All values below are estimates from a machine-learned model of what the named method would give, not calculations or measurements. Some random noise has been added.

Next is monoclinic HfO2 containing a single Se atom replacing O and an empty O lattice site as nearest neighbours (remark: all defects neutral), where estimated HSE06 puts the binding energy at 1.43 eV.
Turning to the V_O defect and a single Sb atom replacing O in adjacent positions in the α-Al2O3 lattice, the estimated HSE06 neutral-pair binding energy (positive when the pair is more stable than its separate neutral parts) amounts to 4.78 eV.
The table lists the estimated HSE06 pair binding strength (energy by which the neutral pair lies below its separate neutral constituents) for a complex of a single Hf interstitial and substitutional Sb on the N site at nearest-neighbour separation in cubic BN as 0.46 eV.
With estimated HSE06, the neutral-pair binding energy (positive when the pair is more stable than its separate neutral parts) for an empty F lattice site and substitutional Cr on the Ca site side by side in CaF2 is 0.4 eV.
Here the complex binding energy (sum of the two neutral formation energies minus that of the neutral pair) for InP (F-43m) with a single Ga atom replacing In sitting right next to one vanadium atom in place of a host In atom is given by estimated HSE06 as about 0.68 eV.
For a system consisting of SrTiO3 (I4/mcm) with a single Ti vacancy sitting right next to Pt substituting for Sr, the estimated HSE06 pair binding strength (energy by which the neutral pair lies below its separate neutral constituents) is 4.16 eV.
For the P-on-O substitution as a nearest neighbour of an extra Nb atom between lattice sites in wurtzite ZnO, the pair binding energy (energy of the isolated neutral defects minus that of the neutral pair) expected from estimated HSE06 is 2.66 eV.
Using estimated HSE06, we find that the binding energy (drop in energy from two distant neutral defects to one neutral pair) for a single Ru interstitial in the first coordination shell of substitutional vanadium on the C site in diamond is 4.1 eV.
This section concerns an interstitial Ni atom and C occupying one O site on neighbouring sites in LaAlO3 (R-3c), whose defect-pair binding energy (all species neutral, positive for attraction) in estimated HSE06 is 4.6 eV.
For the first-neighbour pair formed by substitutional Te on the O site and a single Sc vacancy in bixbyite Sc2O3, the neutral-pair binding energy (positive when the pair is more stable than its separate neutral parts) expected from estimated HSE06 is 5.96 eV.
In the estimated HSE06 description of a pair of adjacent defects in zinc-blende ZnS comprising the S vacancy and P on the S sublattice, the neutral-pair binding energy (positive when the pair is more stable than its separate neutral parts) is 3.11 eV.
Turning to a vacancy on the P sublattice immediately neighbouring an interstitial Hf atom in GaP (F-43m) (remark: all defects neutral), the estimated HSE06 pair binding energy amounts to 2.46 eV.
For a single Zr atom replacing In immediately neighbouring a single Bi atom replacing As in InGaAs2 (P-4m2), we find the estimated HSE06 pair binding energy (energy of the isolated neutral defects minus that of the neutral pair) to be about 0.09 eV.
In estimated HSE06, the neutral-pair binding energy associated with a defect pair in α-Al2O3 with H at an interstitial site next to the Sr_Al substitutional defect is 5.9 eV.
As for zinc-blende BAs with an interstitial S atom sitting right next to a single Ag interstitial, the binding energy (cost of moving the two defects far apart, all species neutral) with estimated HSE06 comes out at about 2.0 eV.
The estimated HSE06 result for the defect binding energy (pair and separate parts all uncharged, positive means bound) of the 1NN complex of Ti occupying one Zr site with a single Ta interstitial in Hf0.5Zr0.5O2 in hafnia's polar orthorhombic form, with Hf and Zr in alternate (001) planes is 2.1 eV.
We consider the first-neighbour pair formed by B at an interstitial site and the Ag-on-Ti substitution in SrTiO3 (I4/mcm), for which the estimated HSE06 pairing energy (isolated neutral defects minus neutral pair, positive if bound) is 5.62 eV.
